# Learned estimates of DFT results for possibly hypothetical materials

| Crystal | Theory | Remark | Result |
|---|---|---|---|
| Fm-3m NaF(100) on P3121 BeF2(10-10) | ML-r2SCAN+rVV10 with HSE06 band edges | - | valence-band offset (NaF minus BeF2) 1.76 eV |
| orthorhombic MgSiN2(010) deposited on hexagonal MoSe2(0001) | ML-r2SCAN+rVV10 with HSE06 band edges | - | valence-band offset (MgSiN2 minus MoSe2) -1.16 eV |
| R-3m RbSmO2(0001) on P42/mnm TiO2(100) | ML-r2SCAN+rVV10 with HSE06 band edges | 4f levels left out | valence-band offset (RbSmO2 minus TiO2) 2.39 eV |
| R3m InSe(0001) on C2/c Ta2O5(100) | ML-r2SCAN+rVV10 with HSE06 band edges | - | valence-band offset (InSe minus Ta2O5) 3.09 eV |
| hexagonal GaN(10-10) deposited on trigonal HfS2(0001) | ML-r2SCAN+rVV10 with HSE06 band edges | - | valence-band offset (GaN minus HfS2) 0.45 eV |
| Fd-3m MgAl2O4(110) on Fm-3m Li2S(110) | ML-r2SCAN+rVV10 with HSE06 band edges | - | valence-band offset (MgAl2O4 minus Li2S) -2.05 eV |
| R-3 MgTiO3(10-14) on I-42d AgAlS2(101), fit 2 | ML-r2SCAN+rVV10 with HSE06 band edges | - | valence-band offset (MgTiO3 minus AgAlS2) -2.82 eV |
| orthorhombic Na2PtO2(001) deposited on tetragonal CuGaS2(110) | ML-r2SCAN+rVV10 with HSE06 band edges | - | valence-band offset (Na2PtO2 minus CuGaS2) 1.01 eV |
| orthorhombic InSbS3(001) deposited on hexagonal MoSe2(0001) | ML-r2SCAN+rVV10 with HSE06 band edges | - | valence-band offset (InSbS3 minus MoSe2) -1.14 eV |
| Pm-3m BaSnO3(100) on Fm-3m MgSe(100) | ML-r2SCAN+rVV10 with HSE06 band edges | - | valence-band offset (BaSnO3 minus MgSe) -2.44 eV |
| orthorhombic BaTiO3(100) deposited on tetragonal Ga2AsP(100) [zincblende (110)] | ML-r2SCAN+rVV10 with HSE06 band edges | - | valence-band offset (BaTiO3 minus Ga2AsP) -2.63 eV |
| cubic BeS(110) deposited on orthorhombic Zn2SnO4(100) [spinel (110)], coincidence cell 2 | ML-r2SCAN+rVV10 with HSE06 band edges | - | valence-band offset (BeS minus Zn2SnO4) 0.94 eV |
| antifluorite K2S(110) deposited on wurtzite-derived Mg2PN3(100) | ML-r2SCAN+rVV10 with HSE06 band edges | - | valence-band offset (K2S minus Mg2PN3) -0.78 eV |
| Pnma LaGaO3(001) on Cmcm Al2TiO5(011) | ML-r2SCAN+rVV10 with HSE06 band edges | - | valence-band offset (LaGaO3 minus Al2TiO5) 0.01 eV |
| skutterudite IrAs3(110) deposited on rhombohedral YOF(0001) | ML-r2SCAN+rVV10 with HSE06 band edges | - | valence-band offset (IrAs3 minus YOF) 3.79 eV |
| monoclinic PbTi3O7(100) deposited on cubic SrF2(111) | ML-r2SCAN+rVV10 with HSE06 band edges | - | valence-band offset (PbTi3O7 minus SrF2) 3.63 eV |
| trigonal MgI2(0001) deposited on cubic CaTe(100) | ML-r2SCAN+rVV10 with HSE06 band edges | - | valence-band offset (MgI2 minus CaTe) -2.26 eV |
| Pnma MoO3(100) on Pna21 CaGeN2(010) | ML-r2SCAN+rVV10 with HSE06 band edges | - | valence-band offset (MoO3 minus CaGeN2) -2.03 eV |
| tetragonal InGaP2(001) [zincblende (100)] deposited on hexagonal K3As(10-10) | ML-r2SCAN+rVV10 with HSE06 band edges | - | valence-band offset (InGaP2 minus K3As) -0.27 eV |
| tetragonal CdGeAs2(101) deposited on cubic IrP3(100) | ML-r2SCAN+rVV10 with HSE06 band edges | - | valence-band offset (CdGeAs2 minus IrP3) -0.71 eV |
| P212121 BaSiO3(001) on I41/amd ScVO4(100) | ML-r2SCAN+rVV10 with HSE06 band edges | - | valence-band offset (BaSiO3 minus ScVO4) 0.23 eV |
| R-3m Ba2NF(10-14) on P-1 Ca2V2O7(001) | ML-r2SCAN+rVV10 with HSE06 band edges | - | valence-band offset (Ba2NF minus Ca2V2O7) 3.29 eV |
| trigonal MgCl2(0001) deposited on orthorhombic LaInO3(110) | ML-r2SCAN+rVV10 with HSE06 band edges | - | valence-band offset (MgCl2 minus LaInO3) -2.84 eV |
| tetragonal CaMoO4(001) deposited on tetragonal BaHfN2(001) | ML-r2SCAN+rVV10 with HSE06 band edges | - | valence-band offset (CaMoO4 minus BaHfN2) -4.19 eV |